Estimates, from a fitted model

For each compound: ML-estimated formation enthalpy [eV atom⁻¹]; ML-estimated bulk modulus K [gigapascals]; ML-estimated temperature of fusion [K]; ML-estimated Debye temperature Θ_D [K]
Fe3Al2(GeO4)3 | -2.23, 177, 1689, 606
NdFeS$_{3}$ | -1.50, 79, 1504, 306
Al$_{2}$Br$_{5}$ | -1.30, 8.0, 369, 117
TbYMgCr$_{2}$O$_{7}$ | -3.17, 185, 2321, 564
EuRh | -0.53, 73, 1422, 179
TmNbO$_{4}$ | -3.46, 177, 2084, 428
La$_{1.2}$Sr$_{2.7}$Nb$_{0.06}$Ru$_{0.94}$O$_{7.31}$ | -2.79, 120, 2034, 379
Ca$_{3}$Sn$_{5}$ | -0.58, 43.2, 1086, 222
TaPt [Pmma] | -0.66, 267, 2589, 298
EuFe$_{2}$ | 0.00, 81, 1254, 248
InIr$_{2}$ | -0.06, 234, 1775, 245
Ga2Co | -0.26, 128, 1082, 411
V$_{1.84}$Ni$_{0.16}$CuO$_{6}$ | -1.94, 57, 1170, 402
Co$_{4}$C$_{3}$ | 0.14, 245, 1369, 540
SiS$_{0.2}$O$_{1.8}$ | -2.91, 43.0, 1364, 524
NdAl6BrO10 | -3.40, 125, 2099, 555